Furthermore, Cu0.04Zn0.96S exhibits an ML-estimated room-temperature thermal conductivity of 19 W/(m K).